Estimated by a model fitted to DFT

Compound; Space group; Case; Functional; Result
ZnTe (zinc telluride); -; aluminum–aluminum defect pair (Al_{Zn}–Al_{Zn}); ML-HSE06; pairing energy ((Al_{Zn}–Al_{Zn})⁺² from Al_{Zn}⁺¹ + Al_{Zn}⁺¹, positive means attraction) -0.25 eV
ZnO (zinc oxide); -; molybdenum–silicon defect pair (Mo_{Zn}–Si_{Zn}); ML-predicted HSE06; pairing energy ((Mo_{Zn}–Si_{Zn})⁺² from Mo_{Zn}⁺¹ + Si_{Zn}⁺² + e⁻, positive means attraction) -0.29 eV
rhombohedral perovskite lanthanum aluminate; -; copper–germanium defect pair (Cu_{La}–Ge_{La}); ML-HSE06; pairing energy ((Cu_{La}–Ge_{La})⁻¹ from Cu_{La}⁻² + Ge_{La}⁺¹, positive means attraction) 0.68 eV
bixbyite scandium oxide; -; beryllium–calcium defect pair (Be_{Sc}–Ca_{Sc}); surrogate HSE06; pairing energy ((Be_{Sc}–Ca_{Sc})⁻² from Be_{Sc}⁻¹ + Ca_{Sc}⁻¹, positive means attraction) 0.03 eV
diamond cubic Si; Fd-3m; N on Si's site next to interstitial Na; ML-estimated HSE06; pairing energy ((N_{Si}–Na_{i})⁰ from N_{Si}⁻¹ + Na_{i}⁺¹, positive means attraction) 1.16 eV
monoclinic hafnium oxide; P21/c; lutetium–nickel defect pair (Lu_{Hf}–Ni_{Hf}); ML-estimated HSE06; pairing energy ((Lu_{Hf}–Ni_{Hf})⁻² from Lu_{Hf}⁻¹ + Ni_{Hf}⁻¹, positive means attraction) -0.02 eV
beta-silicon nitride; -; vacancy–oxygen defect pair (V_{N}–O_{i}); ML-HSE06; pairing energy ((V_{N}–O_{i})⁻³ from V_{N}⁻¹ + O_{i}⁻², positive means attraction) 0.35 eV
h-boron nitride; P63/mmc; aluminum–tantalum defect pair (Al_{B}–Ta_{B}); ML-predicted HSE06; pairing energy ((Al_{B}–Ta_{B})⁰ from Al_{B}⁰ + Ta_{B}⁰, positive means attraction) 0.7 eV
alpha-quartz silica; -; tin–iron defect pair (Sn_{Si}–Fe_{i}); estimated HSE06; pairing energy (E_F at the CBM, positive means attraction) 0.97 eV
InP (indium phosphide); -; arsenic–vacancy defect pair (As_{In}–V_{P}); ML-estimated HSE06; pairing energy (E_F at the CBM, positive means attraction) 1.08 eV
β-gallium oxide; -; molybdenum–titanium defect pair (Mo_{Ga}–Ti_{Ga}); ML-predicted HSE06; pairing energy (neutral defects, positive means attraction) 0.05 eV
GaN (gallium nitride); -; arsenic–magnesium defect pair (As_{Ga}–Mg_{Ga}); ML-estimated HSE06; pairing energy (E_F at midgap, positive means attraction) 1.03 eV
tungstenite (tungsten disulfide); P63/mmc; manganese–phosphorus defect pair (Mn_{W}–P_{S}); ML-HSE06; pairing energy (neutral defects, positive means attraction) 0.94 eV
A-lanthanum oxide; -; tin on the lanthanum site complexed with vanadium at an interstitial site; surrogate HSE06; pairing energy ((Sn_{La}–vanadium_{i})⁺² from Sn_{La}⁺¹ + vanadium_{i}⁺¹, positive means attraction) 0.77 eV
4H-SiC; P63mc; Hf on C's site next to Mg on Si's site; estimated HSE06; pairing energy (E_F at the VBM, positive means attraction) 2.59 eV
AlN (aluminum nitride); -; zinc–chlorine defect pair (Zn_{Al}–Cl_{i}); ML-predicted HSE06; pairing energy ((Zn_{Al}–Cl_{i})⁻² from Zn_{Al}⁻¹ + Cl_{i}⁻¹, positive means attraction) -0.08 eV
GaP (gallium phosphide); -; aluminum–carbon defect pair (Al_{Ga}–C_{P}); ML-predicted HSE06; pairing energy ((Al_{Ga}–C_{P})⁻¹ from Al_{Ga}⁰ + C_{P}⁻¹, positive means attraction) 0.05 eV
α-beryllium oxide; -; sodium–sulfur defect pair (Na_{Be}–S_{O}); surrogate HSE06; pairing energy ((Na_{Be}–S_{O})⁺¹ from Na_{Be}⁰ + S_{O}⁺¹, positive means attraction) 3.02 eV
zinc blende Si0.5Ge0.5; F-43m; boron–strontium defect pair (B_{Ge}–Sr_{Ge}), long-range-ordered alloy; estimated HSE06; pairing energy ((B_{Ge}–Sr_{Ge})⁺¹ from B_{Ge}⁻¹ + Sr_{Ge}⁺², positive means attraction) 0.93 eV
2H-tungsten diselenide; -; strontium–titanium defect pair (Sr_{W}–Ti_{W}); estimated HSE06; pairing energy (E_F at the CBM, positive means attraction) -1.26 eV
baddeleyite (zirconia); -; carbon–nitrogen defect pair (C_{O}–N_{i}); estimated HSE06; pairing energy ((C_{O}–N_{i})⁻⁴ from C_{O}⁻² + N_{i}⁻², positive means attraction) -0.76 eV
c-boron arsenide; -; zirconium–hydrogen defect pair (Zr_{B}–H_{i}); estimated HSE06; pairing energy (E_F at the CBM, positive means attraction) 1.09 eV
bixbyite indium oxide; Ia-3; sodium–sulfur defect pair (Na_{In}–S_{O}); ML-predicted HSE06; pairing energy ((Na_{In}–S_{O})⁻² from Na_{In}⁻² + S_{O}⁰, positive means attraction) 0.55 eV
theta-alumina; -; niobium–potassium defect pair (Nb_{Al}–K_{i}); ML-estimated HSE06; pairing energy ((Nb_{Al}–K_{i})⁺¹ from Nb_{Al}⁰ + K_{i}⁺¹, positive means attraction) 0.31 eV